# Properties predicted by machine learning for materials that may not exist (not simulated directly)

Calculations on a Pd-on-Sb substitution in K1 Sb1 (P21/c) with ML-HSE06 (remark: further charges may be stable) yield a transition level above valence band (0/-1) of 0.8 eV.

With ML-r2SCAN+rVV10 with HSE06 band edges, we obtain for the cubic GeTe(110)/Ar(100) heterojunction a valence offset (film less substrate) of 6.3 eV.

Calculations on Ac1 Ir1 O7 Pb2 (Imma) with ML-r²SCAN yield a shear modulus of 70 GPa.

Calculations on Ru(0001) on TeO2(100) (paratellurite structure) with ML-r2SCAN+rVV10 with HSE06 band edges yield an electron barrier of 2.1 eV.

With ML-r2SCAN+rVV10, we obtain for Ba3 Ge1 Si2 Te9 (P-1) (for T = 300 K) an isotopically pure lattice thermal conductivity of 0.4 W/(m K).

Calculations on Al2 Ba1 S4 (P4/nbm) with ML-r²SCAN yield an electronic permittivity of 4.1.

Calculations on the crystalline Mo3YN4–SiO2 interface with ML-r²SCAN (remark: a learned potential made the glass; this method failed a lab check) yield an effective work function of 3.4 eV.

With ML-r2SCAN+rVV10, we obtain for a (11-1)-oriented surface of F7 Fr1 Sc2 (C2/c) an ionization potential of 8.6 eV.